Estimated by a model fitted to DFT

MnPt(101)/SnO2(100) | estimated r2SCAN+rVV10 (remark: this method failed a lab check: work of separation) | work of separation W_sep 1.84 J/m2
TaO2(101)/NbGa3(101) | estimated r2SCAN+rVV10 | work of separation W_sep 2.33 J/m2